Estimates, from a fitted model

compound | ML-estimated band gap [electron volts]
La4.6Tb0.4Cu6.33S7O4 is 2.13
RbLuZnSe3 (Cmcm) is 2.55
Al4CdSi3As4O7 is 2.84
S2AuI is 1.57
Zn(ClO3)2 is 6.94
TiCo3Cu4Se5 is 0.35
Ca0.01Sr0.99O is 5.75
Ge0.07Pb0.93Se is 0.23
MgSc2O4 is 5.87
ScInTe2.92S0.08 is 0.70
CrCoO2 is 2.36
ZnIn2Te3.98O0.02 is 1.40
K2Si0.8Ti0.2Ag2S4 is 2.45
LiGaSO is 4.37
Ba4Sb2.82In0.18S8Cl is 2.09
ZrH2In2O6 is 3.94
As7O5F11 is 5.11
RbNd2CoO4 is 2.04
Y0.1Al0.9N is 5.06
ordered ZnSb0.5P1.5 (P6_3mc) is 1.31
Sr3Zr2GeO9 is 5.02
KYbZnO3 (Cmcm) is 3.66
In0.3B0.7N is 3.61
KAgSb0.25Nb0.75O3 is 2.84
Ba6Ti2Cd5Te3O24 is 3.31
Sc3SnI5Cl18 is 2.22
Al0.08B0.92N is 5.72
AgCo0.25Cd0.75S2 is 1.64
Li2.51As0.1Se0.49 is 2.68
BaB2.4S3.6 (Pm-3m) is 3.15
K4Sb2Cd0.94Zn0.06Cl12 (R-3m) is 3.07
Dy4ZrSe4O4 is 1.22